Machine-learning estimates, not calculations

According to ML-HSE06, a complex of a S_N substitution and interstitial lithium in wurtzite GaN has a pair binding energy at total charge +2 of -0.42 eV.
According to ML-predicted HSE06, In on B's site next to In on B's site in bulk hexagonal BN has a fixed-charge binding energy (q = -1) of 0.38 eV.
At the ML-estimated HSE06 level, B on In's site next to Hf on In's site in zinc-blende InP (F-43m) shows a binding energy, neutral complex from neutral partners of -0.01 eV.
At the ML-estimated HSE06 level, the Sc_Si substitutional defect as a nearest neighbour of a single O interstitial in Si-I shows a binding energy when E_F lies at mid-gap of 0.36 eV.
According to surrogate HSE06, Ge on Al's site next to interstitial C in theta-Al2O3 has a charge-neutral pair binding energy of 1.87 eV.
At the ML-predicted HSE06 level, the C vacancy next to interstitial Cu in C (Fd-3m) shows a pair binding energy for a Fermi level at the conduction band's bottom of 6.2 eV.
At the surrogate HSE06 level, Br on Te's site next to Ti on Cd's site in cubic CdTe shows a binding energy (positive if they attract) (Fermi level at the valence band's top) of -0.66 eV.
At the ML-predicted HSE06 level, a complex of Ca in place of one Mo atom and Mg at a Mo site in bulk 2H-MoS2 shows a binding energy evaluated at the conduction band's bottom of -1.11 eV.